Surrogate-model predictions for possibly hypothetical materials (not first-principles results).

Si₀.₅₇Al₀.₂₃Ta₀.₂O₁.₄₂N₀.₃₈ glass by ML-HSE06 (remark: a learned potential made the glass) => predicted band gap E_g including band-tail states 3.8 eV
Ge₅Si₂₆Te₅₀S₁₉ glass (at.%) by ML-HSE06 (remark: a learned potential made the glass) => predicted gap without tail states 1.9 eV
SiO₂–Ta₂O₅ glass (77.3 mol% SiO₂, 22.7 mol% Ta₂O₅) by ML-HSE06 (remark: a learned potential made the glass) => predicted band gap E_g including band-tail states 5.2 eV
Si₀.₄₉Al₀.₂₇Y₀.₂₄O₁.₀₈N₀.₄₄ glass by ML-r²SCAN (remark: a learned potential made the glass) => predicted band gap E_g including band-tail states 3.6 eV
amorphous Al67Y33 oxynitride with 38% N by ML-HSE06 (remark: a learned potential made the glass) => predicted band gap E_g including band-tail states 3.8 eV
amorphous Sb65La27Ta8 oxide by ML-HSE06 (remark: a learned potential made the glass) => predicted band gap E_g including band-tail states 4.0 eV
Ga₈Si₃Te₇₄S₁₅ glass (at.%) by ML-r2SCAN+D3 (remark: a learned potential made the glass) => predicted gap without tail states 1.0 eV
amorphous Sb29As9Ge15Se47 by ML-r2SCAN+D3 (remark: a learned potential made the glass) => predicted gap without tail states 1.3 eV
amorphous As52Ta48 oxide by ML-HSE06 (remark: a learned potential made the glass) => predicted band gap E_g including band-tail states 4.5 eV
Ge₁₂As₁₇S₇₁ glass (at.%) by ML-r2SCAN+D3 (remark: a learned potential made the glass) => predicted gap without tail states 2.3 eV
amorphous Ge24Se67Te9 by ML-HSE06 (remark: a learned potential made the glass) => predicted gap without tail states 2.2 eV
Al₂₁Se₅₀S₂₉ glass (at.%) by ML-HSE06 (remark: a learned potential made the glass) => predicted gap without tail states 2.2 eV
amorphous Si43Sr42La15 oxide by ML-HSE06 (remark: a learned potential made the glass) => predicted band gap E_g including band-tail states 5.3 eV
Si₀.₇₃Ti₀.₁₅Sc₀.₁₂O₁.₀₅N₀.₅₉ glass by ML-r²SCAN (remark: a learned potential made the glass) => predicted band gap E_g including band-tail states 2.1 eV
Sb₂₇Se₇₃ glass (at.%) by ML-HSE06 (remark: a learned potential made the glass) => predicted gap without tail states 1.4 eV
Si₀.₅Sc₀.₃₃Ta₀.₁₇O₁.₃₇N₀.₃₆ glass by ML-HSE06 (remark: a learned potential made the glass) => predicted band gap E_g including band-tail states 4.1 eV
amorphous Sb22Ge20Se58 by ML-HSE06 (remark: a learned potential made the glass) => predicted gap without tail states 2.0 eV
SiO₂–SrO–Al₂O₃ glass (55.2 mol% SiO₂, 40.6 mol% SrO, 4.2 mol% Al₂O₃) by ML-r²SCAN (remark: a learned potential made the glass) => predicted band gap E_g including band-tail states 4.3 eV
Al₂O₃–Ta₂O₅–SiO₂ glass (57.4 mol% Al₂O₃, 16.5 mol% Ta₂O₅, 26.1 mol% SiO₂) by ML-HSE06 (remark: a learned potential made the glass) => predicted band gap E_g including band-tail states 5.1 eV
Ga₁₅Ge₂₀Te₇S₅₈ glass (at.%) by ML-r2SCAN+D3 (remark: a learned potential made the glass) => predicted gap without tail states 1.9 eV
Si₀.₄₆Al₀.₄₄Ti₀.₁O₁.₅₃N₀.₁₇ glass by ML-HSE06 (remark: a learned potential made the glass) => predicted band gap E_g including band-tail states 3.7 eV
Si₂₀As₅Te₇₀S₅ glass (at.%) by ML-r2SCAN+D3 (remark: a learned potential made the glass) => predicted gap without tail states 1.2 eV
Y₂O₃–SiO₂–MgO glass (27.4 mol% Y₂O₃, 51 mol% SiO₂, 21.7 mol% MgO) by ML-r²SCAN (remark: a learned potential made the glass) => predicted band gap E_g including band-tail states 4.5 eV
amorphous Sb92Y8 oxynitride with 17% N by ML-HSE06 (remark: a learned potential made the glass) => predicted band gap E_g including band-tail states 2.9 eV